{"compound": "Fm-3m SnTe(110) covered by Pm-3m LuPd(110)", "method": "ML-r2SCAN+rVV10 with HSE06 band edges", "remark": "this method failed a lab check", "electron barrier [eV]": 0.22}
{"compound": "As2GeSe4", "space_group": "Fd-3m, No. 227", "system": "Ge_Se center", "method": "ML-r2SCAN+rVV10 with HSE06 band edges", "remark": "further charges may be stable", "transition level above valence band (0/-1) [eV]": 0.32}
{"compound": "Na3Bi7Se12", "space_group": "Cm, No. 8", "system": "V_Se⁰ center, selenium-rich environment", "method": "ML-r2SCAN+rVV10", "formation energy [eV]": 1.81}
{"compound": "Ag3Hg2In3Te8", "space_group": "P-4, No. 81", "method": "ML-r2SCAN+rVV10", "remark": "without LO-TO splitting", "highest zone-center phonon [cm⁻¹]": 171}